Estimated by a model fitted to DFT

surrogate r2SCAN+rVV10 run on TaO2(101) deposited on MgMoN2(0001) (remark: this method failed a lab check: work of separation) finished: work per unit area to separate the interface into two free surfaces = 1.9 J/m^2
surrogate r2SCAN+rVV10 run on Zr(0001)/V-terminated V2AlC(0001) (remark: this method has passed no lab check, and failed one on pairs that react) finished: reversible work per unit area to separate the interface into two free surfaces = 4.4 J/m^2
surrogate r2SCAN+rVV10 run on PtSn(10-10) deposited on Co2MnSn(111) finished: work per unit area to separate the interface into two free surfaces = 2.9 J/m^2
surrogate r2SCAN+rVV10 run on Pm-3m TmIn3(110) on Cmcm Pd3S(001) finished: work per unit area to separate the interface into two free surfaces = 3.2 J/m^2
surrogate r2SCAN+rVV10 run on Y5Si3(0001) deposited on TiSi2(001) (Fddd) finished: work per unit area to separate the interface into two free surfaces = 2.4 J/m^2
surrogate r2SCAN+rVV10 run on R-3m Ti5Al2C3(0001) on Cmcm ScGe(001) finished: work per unit area to separate the interface into two free surfaces = 3 J/m^2
surrogate r2SCAN+rVV10 run on Fe4N(111) deposited on Te2O5(10-1) (remark: this method failed a lab check: work of separation) finished: work per unit area to separate the interface into two free surfaces = 4 J/m^2
surrogate r2SCAN+rVV10 run on P-421c Pd4S(001) on P-3m1 Co2AlSi2(01-11) finished: work per unit area to separate the interface into two free surfaces = 3.8 J/m^2
surrogate r2SCAN+rVV10 run on P-31m PbSb2O6(10-12) on P63mc GaN(11-20) finished: work per unit area to separate the interface into two free surfaces = 1.6 J/m^2
surrogate r2SCAN+rVV10 run on CuGaSe2(101) deposited on LuTaO4(010) finished: work per unit area to separate the interface into two free surfaces = 0.4 J/m^2
surrogate r2SCAN+rVV10 run on K(110) deposited on trigonal SiO2(10-10) (remark: this method failed a lab check: work of separation) finished: work per unit area to separate the interface into two free surfaces = 1.9 J/m^2
surrogate r2SCAN+rVV10 run on SrAs(10-10) deposited on PtAs2(110) finished: work per unit area to separate the interface into two free surfaces = 1.9 J/m^2
surrogate r2SCAN+rVV10 run on ScPt(110) deposited on Sr(10-10) finished: work per unit area to separate the interface into two free surfaces = 1.4 J/m^2
surrogate r2SCAN+rVV10 run on Ag2O(100) deposited on Ca2Ge(100) finished: work per unit area to separate the interface into two free surfaces = 2.9 J/m^2
surrogate r2SCAN+rVV10 run on Ag3Sn(100) deposited on Ca3WO6(10-1) (remark: this method failed a lab check: work of separation) finished: work per unit area to separate the interface into two free surfaces = 0.8 J/m^2
surrogate r2SCAN+rVV10 run on UO3(110) deposited on SrIn2P2(10-10) finished: work per unit area to separate the interface into two free surfaces = 0.9 J/m^2
surrogate r2SCAN+rVV10 run on Pnma TiSi(001) on Fm-3m NaI(110) (remark: this method failed a lab check: work of separation) finished: work per unit area to separate the interface into two free surfaces = 0.8 J/m^2
surrogate r2SCAN+rVV10 run on Co2Al9(001) deposited on Bi2O2Se(101) (remark: this method failed a lab check: work of separation) finished: work per unit area to separate the interface into two free surfaces = 1.5 J/m^2
surrogate r2SCAN+rVV10 run on MoP(10-10) deposited on Ag2SiO3(001) (remark: this method failed a lab check: work of separation) finished: work per unit area to separate the interface into two free surfaces = 1.7 J/m^2
surrogate r2SCAN+rVV10 run on V3Ge(110) deposited on trigonal SiO2(01-11) (remark: this method failed a lab check: work of separation) finished: work per unit area to separate the interface into two free surfaces = 2.8 J/m^2
surrogate r2SCAN+rVV10 run on CuZn(110) on NaTaO3(010) (orthorhombic perovskite structure) (remark: this method failed a lab check: a work of adhesion's change between two substrates) finished: reversible work per unit area to separate the interface into two free surfaces = 0.6 J/m^2
surrogate r2SCAN+rVV10 run on R-3m Y2C(10-14) on Pnma IrSi(011) finished: work per unit area to separate the interface into two free surfaces = 3.2 J/m^2
surrogate r2SCAN+rVV10 run on P4/mmm FeNi(001) on Fm-3m RbF(100) (remark: this method failed a lab check: work of separation) finished: work per unit area to separate the interface into two free surfaces = 0.4 J/m^2
surrogate r2SCAN+rVV10 run on TaAs(001) deposited on PbTe(100) (remark: this method failed a lab check: work of separation) finished: work per unit area to separate the interface into two free surfaces = 1.6 J/m^2